Estimates, from a fitted model

For each compound: ML-estimated bulk modulus [GPa]; ML-estimated maximum zone-centre phonon frequency [cm⁻¹]; ML-estimated enthalpy of formation [eV/atom]
Mn2.43Fe0.47Ca0.12Al1.98Si0.6Ge2.4O12 169 931 -2.5
EuGe3Ru 83 266 -0.57
GaNa4S8 24.5 472 -0.9
Al3AuC4ClF19 16.4 1389 -2.4
YB1.425Ge4.275 96 524 -0.30
Li2Mn3PtO8 115 646 -1.8
BaNbS3 57 400 -1.7
Li2Au 45.1 373 -0.40
SrMg(CO3)2 83 1472 -2.4
TmAgSb 70 167 -0.69
CaLaCoS4 64 377 -1.8
Ga2SrDy2O7 160 735 -3.1
Cr8Se (P-62m, #189) 146 335 -0.07
Sr5MnGe5 (C2/m) 46.1 255 -0.61
PtNiO2 221 680 -0.9
Sc2Te3O12 126 850 -1.9
Fe3.5Ge0.5 (P6_3/mmc, #194) 136 311 -0.06
AlGe2Mn 97 354 -0.17
KGd2GeB6 110 872 -0.56
HfMnSiPbO6 103 998 -2.7
Er3Y5Se12 65 223 -2.1
TbNi4As12 111 291 -0.37
Li2Ca(CO3)2 60 1463 -2.3
Pr2HfO5 135 698 -3.8